| compound | method | remark | electron barrier [eV] |
|---|---|---|---|
| Nb3Ge(100) contact to Y3TaO7(010) | ML-r²SCAN+rVV10 with HSE06 band edges | this method failed a lab check | 0.94 |